Estimates for ideal, clean interfaces

With ML-estimated r2SCAN+rVV10, we obtain for Pnma ZrGe(110) on P63/mmc Hf(0001) an interface separation energy of 3.27 J m⁻². Calculations on R-3 ZnSnF6(01-12) on R-3m Ba3P2O8(0001) with ML-estimated r2SCAN+rVV10 yield an interface separation energy of 0.32 J m⁻². With ML-estimated r2SCAN+rVV10, we obtain for a hexagonal ZnO(0001)A/cubic ZrO₂(111) junction an interface separation energy of 1.77 J m⁻². Calculations on a tetragonal FePt(100)/tetragonal AgAuF₄(100) junction with ML-estimated r2SCAN+rVV10 (remark: this method failed a lab check: work of separation) yield an interface separation energy of 2.99 J m⁻². With ML-estimated r2SCAN+rVV10, we obtain for a tetragonal Nb₃B₂(110)/hexagonal MoSe₂(0001) junction (remark: this method failed a lab check: work of separation) an interface separation energy of 1.65 J m⁻². With ML-estimated r2SCAN+rVV10, we obtain for a hexagonal Zr₅Ge₃(10-10)/rhombohedral NaLuS₂(10-14) junction (remark: this method failed a lab check: work of separation) an interface separation energy of 1.61 J m⁻². Calculations on a Zn(0001) coating on ReB₂(10−10) with ML-estimated r2SCAN+rVV10 (remark: this method has passed no lab check, and failed one on pairs that react) yield a work of interfacial separation per unit area of 2.76 J m⁻². With ML-estimated r2SCAN+rVV10, we obtain for a monoclinic Ni₃Sn₄(20-1)/orthorhombic Nb₃B₄(001) junction an interface separation energy of 3.6 J m⁻². Calculations on a rhombohedral Ti₂O₃(0001)/fcc Cu(100) junction with ML-estimated r2SCAN+rVV10 yield an interface separation energy of 2.01 J m⁻². With ML-estimated r2SCAN+rVV10, we obtain for a trirutile MgSb₂O₆(001)/orthorhombic Ag₂GeS₃(110) junction an interface separation energy of 1.38 J m⁻². With ML-estimated r2SCAN+rVV10, we obtain for Ibam V6Si5(010) on Fm-3m Pd(111) an interface separation energy of 4.62 J m⁻². Calculations on Ba(110) on BaO-ended BaSnO3(001) (cubic perovskite structure) with ML-estimated r2SCAN+rVV10 (remark: this method failed a lab check: a work of adhesion's change between two substrates) yield a work of interfacial separation per unit area of 0.9 J m⁻².